Estimated by a model fitted to DFT

hexagonal Ru2B3(10-11)/bcc Nb(110) interface | ML-estimated r2SCAN+rVV10 | work of separation: 5.46 J/m²
cubic BaSe(100)/tetragonal Ca4Sb2O(001) interface | ML-estimated r2SCAN+rVV10 | work of separation: 0.99 J/m²
tetragonal BiOI(001)/tetragonal SnF4(001) interface | ML-estimated r2SCAN+rVV10 | work of separation: 0.17 J/m²
β-Mo2N(101)/hexagonal Zr3Al3C5(0001) interface | ML-estimated r2SCAN+rVV10 | work of separation: 3.5 J/m²
orthorhombic PtGe2(110)/orthorhombic NbB(010) interface | ML-estimated r2SCAN+rVV10 | work of separation: 3.51 J/m²
Pd(001) coating on Na2O(111) | ML-estimated r2SCAN+rVV10 (remark: this method failed a lab check: a work of adhesion's change between two substrates) | work of separation: 0.75 J/m²
cubic Laves phase YNi2(111)/tetragonal Cu2HgSiTe4(001) interface | ML-estimated r2SCAN+rVV10 (remark: this method failed a lab check: work of separation) | work of separation: 2.57 J/m²
Fm-3m NaCl(110) on Fm-3m NaI(110) | ML-estimated r2SCAN+rVV10 | work of separation: 0.27 J/m²
tetragonal BaNb7O9(001)/orthorhombic PtGe2(110) interface | ML-estimated r2SCAN+rVV10 | work of separation: 0.97 J/m²
orthorhombic InVO4(010)/benitoite-type BaTiSi3O9(0001) interface | ML-estimated r2SCAN+rVV10 | work of separation: 1.9 J/m²
bcc Mo(111)/cubic Ba3SnO(100) interface | ML-estimated r2SCAN+rVV10 | work of separation: 2.11 J/m²
Mg(0001) coating on NaF(001) | ML-estimated r2SCAN+rVV10 (remark: this method failed a lab check: a work of adhesion's change between two substrates) | work of separation: 0.25 J/m²
hexagonal PtSn(10-10)/WC-type ZrTe(10-10) interface | ML-estimated r2SCAN+rVV10 | work of separation: 0.66 J/m²
cubic LaCd(110)/monoclinic LaNbO4(010) interface | ML-estimated r2SCAN+rVV10 (remark: this method failed a lab check: work of separation) | work of separation: 1.04 J/m²
cubic TiC(100)/cubic Nb3Al2C(100) interface | ML-estimated r2SCAN+rVV10 | work of separation: 3.35 J/m²
tetragonal Nb4N5(100)/orthorhombic ThS2(001) interface | ML-estimated r2SCAN+rVV10 (remark: this method failed a lab check: work of separation) | work of separation: 1.53 J/m²
γ′-Cu3Al(001)/monoclinic Ni3Sn4(100) interface | ML-estimated r2SCAN+rVV10 | work of separation: 2.89 J/m²
Au(111) on Si-ended Ti3SiC2(0001) (312 MAX structure) | ML-estimated r2SCAN+rVV10 (remark: this method has passed no lab check, and failed one on pairs that react) | work of separation: 2.84 J/m²
fcc Cu(100)/orthorhombic K2Se3(010) interface | ML-estimated r2SCAN+rVV10 (remark: this method failed a lab check: work of separation) | work of separation: 1.91 J/m²
orthorhombic VB(010)/rhombohedral GeTe(11-20) interface | ML-estimated r2SCAN+rVV10 (remark: this method failed a lab check: work of separation) | work of separation: 3.39 J/m²
CuPd(110) on TiO2(101) (anatase structure) | ML-estimated r2SCAN+rVV10 (remark: this method failed a lab check: a work of adhesion's change between two substrates) | work of separation: 0.95 J/m²
tetragonal CuGaS2(110)/tetragonal HfO2(001) interface | ML-estimated r2SCAN+rVV10 | work of separation: 0.95 J/m²
Sb(0001) on Y2SiO5(001) (X2 oxyorthosilicate structure) | ML-estimated r2SCAN+rVV10 (remark: this method failed a lab check: a work of adhesion's change between two substrates) | work of separation: 0.39 J/m²
hexagonal Pd2Ge(11-21)/cubic ZrRh3(111) interface | ML-estimated r2SCAN+rVV10 | work of separation: 3.73 J/m²